ML-r2SCAN+rVV10 with HSE06 band edges predicts that the GaS monolayer/Tl (10-10) interface (remark: this method failed a lab check) has an Ec − EF at the interface of 0.36 eV. ML-r2SCAN+rVV10 predicts that La2O2Te (103) on top of Mn2Au (110) (remark: this method failed a lab check) has a work of separation of 1.24 J/m2.